Machine-learning estimates, not calculations

With estimated r2SCAN+rVV10, we obtain for Ag(111) on Ni3N(0001) a work of separation of 2.97 J/m².

With estimated r2SCAN+rVV10, we obtain for ThRh3(100) on SrUO4(01-12) (remark: this method failed a lab check: work of separation) a work of separation of 1.64 J/m².

With estimated r2SCAN+rVV10, we obtain for Pm-3m CuAu3(110) on C2/m Pt3Si(10-1) a work of separation of 2.86 J/m².

With estimated r2SCAN+rVV10, we obtain for As(0001) on GeSe(100) (remark: this method failed a lab check: work of separation) a work of separation of 0.35 J/m².

Calculations on IrO2(110) on ZnSe2(100) with estimated r2SCAN+rVV10 (remark: this method failed a lab check: work of separation) yield a work of separation of 1.7 J/m².

With estimated r2SCAN+rVV10, we obtain for Pt3Si(110) on SrSn(001) a work of separation of 2.14 J/m².

Calculations on Pa-3 PdAs2(110) on P4/mmm Ba2Nb5O9(001) with estimated r2SCAN+rVV10 yield a work of separation of 1.16 J/m².

Calculations on Fd-3m ScNi2(111) on Im-3m Ta(111) with estimated r2SCAN+rVV10 yield a work of separation of 5.53 J/m².

With estimated r2SCAN+rVV10, we obtain for RuB2(001) on cubic ZnS(110) (remark: this method failed a lab check: work of separation) a work of separation of 1.48 J/m².

With estimated r2SCAN+rVV10, we obtain for Ni3Sn4(100) on CoGa(110) a work of separation of 2.68 J/m².

With estimated r2SCAN+rVV10, we obtain for a film of Zr(0001) on TiO2(110) (brookite structure) (remark: this method failed a lab check: a work of adhesion's change between two substrates) a work of separation of 3.14 J/m².

Calculations on CaF2(110) on ZrGeTe4(010) with estimated r2SCAN+rVV10 yield a work of separation of 0.21 J/m².

Calculations on Pm-3m TbHg(100) on Pm-3m ThTe(110) with estimated r2SCAN+rVV10 yield a work of separation of 2.03 J/m².

Calculations on ZrTe3(001) on LaMg(100) with estimated r2SCAN+rVV10 yield a work of separation of 1.98 J/m².

Calculations on Na2Te(111) on La2Pd2O5(100) with estimated r2SCAN+rVV10 yield a work of separation of 0.64 J/m².

Calculations on Fd-3m Si(100) on P-3m1 ZrS2(0001) with estimated r2SCAN+rVV10 yield a work of separation of 0.61 J/m².